Neural-network predictions for possibly hypothetical materials:

Gd2MgNi2 [P4/mbm] by ML-DFT (r2SCAN) → intraband plasma frequency 3.28 eV
Pd₃ScSn [Cmcm] by ML-DFT (r2SCAN) → intraband plasma frequency 4.56 eV
Ca₆As₃O₂ [I4/mmm] by ML-r2SCAN+rVV10 → intraband plasma frequency 1.88 eV
MgIr₄ [I4/m] by ML-DFT (r2SCAN) → intraband plasma frequency 3.42 eV
Y₁₁Au₄Sc₉ [Cmmm] by ML-DFT (r2SCAN) → intraband plasma frequency 1.65 eV
Bi₅Au₆Ni [Cmmm] by ML-DFT (r2SCAN) → intraband plasma frequency 5.68 eV
La₃Co₂Ga₉ [Cmce] by ML-DFT (r2SCAN) → intraband plasma frequency 2.13 eV
Co₂Pt₂Ga [R-3m] by ML-DFT (r2SCAN) → intraband plasma frequency 5.90 eV
NiPd₆As [Amm2] by ML-DFT (r2SCAN) → intraband plasma frequency 3.47 eV
V₇Ir [I4/mmm] by ML-DFT (r2SCAN) → unscreened plasma frequency ωp from the r²SCAN functional 5.33 eV
Ba₃Zn₂In₃ [Cmcm] by ML-DFT (r2SCAN) → intraband plasma frequency 2.42 eV
La₁₆MgCu₂Au₂ [R-3m] by ML-DFT (r2SCAN) → intraband plasma frequency 2.29 eV
CrZnAs₂ [P-3m1] by ML-DFT (r2SCAN) → intraband plasma frequency 3.85 eV
Ni₆Ga₅ [R-3c] by ML-DFT (r2SCAN) → intraband plasma frequency 3.92 eV
CsHo₂Te₂Se [P4/mmm] by ML-DFT (r2SCAN) → intraband plasma frequency 2.89 eV
La48Hf15Zr5Ga4 [P-62m] by ML-DFT (r2SCAN) → intraband plasma frequency 1.64 eV